junction between PbSnO3 and LaAl0.75Sc0.25O3, pseudomorphic on La0.5Bi0.5Al0.75Sc0.25O3(001)
functional: an ML model of a dielectric-dependent hybrid with spin–orbit coupling
remark: this method failed a lab check
valence band lineup (PbSnO3 measured from LaAl0.75Sc0.25O3): 0.7 eV

junction between Sr0.5Pb0.5HfO3 and LaScO3, pseudomorphic on BiSc0.75Lu0.25O3(001)
functional: an ML model of a dielectric-dependent hybrid with spin–orbit coupling
remark: this method failed a lab check
valence band lineup (Sr0.5Pb0.5HfO3 measured from LaScO3): 0.8 eV

junction between KTa0.25Nb0.75O3 and La0.5Y0.5ScO3, pseudomorphic on KTaO3(001)
functional: an ML model of a dielectric-dependent hybrid with spin–orbit coupling
remark: this method failed a lab check
valence band lineup (KTa0.25Nb0.75O3 measured from La0.5Y0.5ScO3): 0.1 eV

junction between β-Al0.25In0.25Ga1.5O3 and β-(Al0.375Ga0.625)2O3, pseudomorphic on β-Al0.75Ga1.25O3(−201)
functional: an ML model of a dielectric-dependent hybrid with spin–orbit coupling
remark: this method failed a lab check
valence band lineup (β-Al0.25In0.25Ga1.5O3 measured from β-Al0.75Ga1.25O3): 0.3 eV

junction between PbZrO3 and BiAl0.5Y0.5O3, pseudomorphic on LaScO3(001)
functional: an ML model of a dielectric-dependent hybrid with spin–orbit coupling
remark: this method failed a lab check
valence band lineup (PbZrO3 measured from BiAl0.5Y0.5O3): 0.4 eV

junction between SrZrO3 and SrSnO3, pseudomorphic on SrHf0.5Ge0.5O3(001)
functional: an ML model of a dielectric-dependent hybrid with spin–orbit coupling
remark: this method failed a lab check
valence band lineup (SrZrO3 measured from SrSnO3): 0.3 eV

BiAl0.75Sc0.25O3/SrSnO3 on SrTiO3(001)
functional: an ML model of a dielectric-dependent hybrid with spin–orbit coupling
remark: this method failed a lab check
valence band lineup (BiAl0.75Sc0.25O3 measured from SrSnO3): 1.5 eV

KTa0.5Sb0.5O3/SrZr0.75Hf0.25O3 on AgTa0.25Nb0.75O3(001)
functional: an ML model of a dielectric-dependent hybrid with spin–orbit coupling
remark: this method failed a lab check
valence band lineup (KTa0.5Sb0.5O3 measured from SrZr0.75Hf0.25O3): -0.2 eV

junction between PbHfO3 and YScO3, pseudomorphic on SrTiO3(001)
functional: an ML model of a dielectric-dependent hybrid with spin–orbit coupling
remark: this method failed a lab check
valence band lineup (PbHfO3 measured from YScO3): 0.8 eV

BaZrO3/BaZr0.5Sn0.5O3 on LaAl0.75Sc0.25O3(001)
functional: an ML model of a dielectric-dependent hybrid with spin–orbit coupling
remark: this method failed a lab check
valence band lineup (BaZrO3 measured from BaZr0.5Sn0.5O3): 0.2 eV

junction between Ba0.5Sr0.5HfO3 and CaSnO3, pseudomorphic on Ba0.5Pb0.5Zr0.5Ge0.5O3(001)
functional: an ML model of a dielectric-dependent hybrid with spin–orbit coupling
remark: this method failed a lab check
valence band lineup (Ba0.5Sr0.5HfO3 measured from CaSnO3): 0.3 eV

junction between Sr0.5Pb0.5TiO3 and LaAl0.5Sc0.5O3, pseudomorphic on NaTa0.25Nb0.75O3(001)
functional: an ML model of a dielectric-dependent hybrid with spin–orbit coupling
remark: this method failed a lab check
valence band lineup (Sr0.5Pb0.5TiO3 measured from LaAl0.5Sc0.5O3): 1.2 eV